Q: What does ML-DFT (r2SCAN) give for the (103) face of strontium copper antimonide SrCu6Sb2 (P4/mmm)?
A: The work function φ is 3.99 eV.

Q: What does ML-HSE06+SOC give for Hg0.3125Mg0.6875Se0.1875Te0.8125/CdTe, strained to In0.75Al0.25As (001) (remark: this method failed a lab check)?
A: The conduction band offset Ec(second layer) − Ec(first layer) is 0.04 eV.

Task: estimate the ML-DFT (r2SCAN) result for the (2-10) face of calcium cobalt carbide Ca4Co3C5 (P1).
Answer: surface energy σ 1.11 J/m²

Q: What does ML-DFT (r2SCAN) give for TbKO2 (R-3m)?
A: The mean κ_lat at 300 K with no phonon–isotope scattering (r2SCAN phonon BTE) is 8.5 W/(m K).